Estimates from a network trained on simulations (not simulated directly)

When La₂ZnGa₇Ir in P-43m is calculated with ML-r2SCAN, the α_V/3 at 300 K is 15 ppm/K.
When Zr₆PtGa in P-3 is calculated with ML-r2SCAN, the estimated band gap E_g is 0.0 eV.
We ran ML-r2SCAN on MnZr₂O₆ in Pnnm and found that its estimated band gap E_g is 1.9 eV.
When Zr on Y's site in LaY2TaO7 in Cmcm is calculated with ML-r2SCAN with HSE06 band edges (remark: further charges may be stable), the donor level (+1/0) above E_v is 4.4 eV.